Sb7Al (Fm-3m) by ML-r²SCAN -> free-carrier plasma energy without interband screening 7.3 eV
rhombohedral ZrNiO3 (R-3) by ML-r2SCAN+U shifted to the HSE06 gap -> long-wavelength Δn 0.08
rhombohedral Ba6N2S3 (R-3c), at 300 K by ML-r2SCAN+rVV10 -> phonon thermal conductivity for a grain size of 100 nm 1.0 W m-1 K-1
SrHoO(BO3) (Pnma) by ML-r²SCAN -> F_vib(200 K) 68 meV per atom
cubic MnLaLi2 (F-43m) by ML-r²SCAN -> magnetization M 0.01 Bohr magnetons per atom
WThN (P4/nmm) by ML-r²SCAN -> magnetization M 0.00 Bohr magnetons per atom
orthorhombic SrZn2B2Te6 (Pccn) by ML-r²SCAN -> estimated ∂E_g/∂(ln V) 2.6 eV
La4Ga2SeS (P1) by ML-r2SCAN+rVV10 -> R at λ = 633 nm 45 %